Estimates for ideal, clean interfaces

[ML-r2SCAN+rVV10] tetragonal FeNi(101)/tetragonal CoSn₂(101): work of separation per unit area = 2.75 J/m^2